# Values estimated by a neural network (not simulated directly)

With ML-r2SCAN meta-GGA, we obtain for Nb1 O6 Sc1 Sr2 in R3, No. 146 an electron band mass of 1.41 m_e.
Calculations on Br1 F5 Zn3 in P2_1/c, No. 14 with ML-r2SCAN meta-GGA yield an electron band mass of 0.40 m_e.